Task: estimate the ML-r2SCAN meta-GGA result for Sm₂Ni₂Hg [Cmmm].
Answer: Drude plasma frequency 4.3 eV

Q: What does ML-r²SCAN+rVV10 with HSE06 band edges give for Pd(001) in contact with AlPO₄(101̄2)?
A: The Φ_Bn is 3.3 eV.

Task: estimate the ML-r²SCAN+rVV10 result for amorphous In41Mg27Zn17Al15 oxide (remark: a learned potential made the glass).
Answer: mass per unit volume 5.3 g cm⁻³

Q: What does ML-HSE06 with spin–orbit coupling give for the interface of In₀.₁₂₅Al₀.₃₁₂₅Ga₀.₅₆₂₅P with Al₀.₂₅Ga₀.₇₅As₀.₀₆₂₅P₀.₉₃₇₅, coherently strained to (001)-oriented GaAs (remark: this method failed a lab check)?
A: The CBO (Al₀.₂₅Ga₀.₇₅As₀.₀₆₂₅P₀.₉₃₇₅ − In₀.₁₂₅Al₀.₃₁₂₅Ga₀.₅₆₂₅P) is 0.0 eV.